formula	functional	free energy of grain boundary segregation [eV]
Be in hcp Co at 500 K	ML-r2SCAN	-0.28
Sn in the Mo matrix (T = 800 K)	ML-r2SCAN	-0.89
Ga in the Cu matrix (T = 650 K)	ML-r2SCAN	-0.23
Sc in the Co matrix (T = 650 K)	ML-r2SCAN	-0.79